Estimates from a network trained on simulations (not simulated directly)

europium aluminum tin hydride (Eu₁₁Al₈SnH₈) [C2/m, no. 12] / ML-r2SCAN / theoretical density: 5.86 g/cm^3
Si13Ga2 [P-1] / ML-PBEsol / theoretical density: 2.90 g/cm^3
triclinic Mn₄Al₁₁ / ML-r2SCAN / theoretical density: 4.03 g/cm^3
Cu-Ti compound Cu₃Ti [Pmm2, no. 25] / ML-r2SCAN / theoretical density: 7.77 g/cm^3
Mg-Rh compound MgRh₃ [P6₃/mmc, no. 194] / ML-r2SCAN / theoretical density: 9.6 g/cm^3
La2B3Cl [P-6m2] / ML-r2SCAN+D4 / theoretical density: 5.38 g/cm^3
Mn2Ru3Ta3 [Pmmm] / ML-r2SCAN / theoretical density: 13.4 g/cm^3
zinc scandium vanadium nitride (ZnScV₂N₅) [P4/mmm, no. 123] / ML-r2SCAN / theoretical density: 4.30 g/cm^3
Lu₃AlH₂Ir₃NO₁₃ [Cc, no. 9] / ML-r2SCAN / theoretical density: 9.04 g/cm^3
uranium iron germanide (UFe₆Ge₆) [P6/mmm, no. 191] / ML-r2SCAN / theoretical density: 8.96 g/cm^3
Th-Zn-Cu-Ir compound ThZnCuIr₄ [Ama2, no. 40] / ML-r2SCAN / theoretical density: 16.1 g/cm^3
VAl2 [P-3m1] / ML-r2SCAN / theoretical density: 3.87 g/cm^3
hafnium cobalt arsenide (HfCo₆As₄) [P6̄m2, no. 187] / ML-PBEsol / theoretical density: 10.0 g/cm^3
ordered Cs₂Si₀.₅Sn₀.₅SeS₂ [Cm, no. 8] / ML-r2SCAN+rVV10 / theoretical density: 3.80 g/cm^3
Lu-Hf-Y compound LuHf₅Y₃ [C2/m, no. 12] / ML-r2SCAN / theoretical density: 9.5 g/cm^3
Ca₁₆Zn₃Ge₃Rh₂ [C2/m, no. 12] / ML-r2SCAN / theoretical density: 2.96 g/cm^3
mercury cobalt selenide (Hg₂CoSe₄) [C2/m, no. 12] / ML-r2SCAN / theoretical density: 7.88 g/cm^3
Mg-Al-Zn-Ag compound Mg₈AlZnAg₂ [Amm2, no. 38] / ML-r2SCAN / theoretical density: 3.45 g/cm^3
ScUBe5B3Os [Pmm2] / ML-r2SCAN / theoretical density: 7.92 g/cm^3
Be₅Ge₂N₆ [C222, no. 21] / ML-HSE06 / theoretical density: 4.24 g/cm^3
La2Zn3Ga5 [Ibam] / ML-r2SCAN / theoretical density: 7.02 g/cm^3
HoAsO₂S [P2₁/c, no. 14] / ML-r2SCAN+D4 / theoretical density: 6.26 g/cm^3
BaMg₁₀Zn₉Si₃Pt₁₂ [I4/mcm, no. 140] / ML-r2SCAN / theoretical density: 9.8 g/cm^3
zirconium copper gallium boride (Zr₂Cu₅GaB₂) [P4/mbm, no. 127] / ML-r2SCAN / theoretical density: 7.80 g/cm^3